# Surrogate-model predictions for possibly hypothetical materials (not calculations)

Task: estimate the ML-r2SCAN result for cesium yttrium neptunium oxide (Cs3Y2NpO6) (C2).
Answer: effective hole mass for density of states calculations 8 m₀

Task: estimate the ML-r2SCAN+U result for tungsten vanadium oxide (WV4O12) (C2).
Answer: elastic constant C33 100 GPa

Q: What does ML-r2SCAN+rVV10 give for magnesium lanthanum bismuth phosphide (Mg2La4Bi3P2) (I4/mmm)?
A: The elastic constant C11 is 102 GPa.

Task: estimate the ML-r2SCAN result for Ga4W3Mo4 intermetallic (Immm).
Answer: heat of formation with spin-orbit effects included 0.0 eV atom⁻¹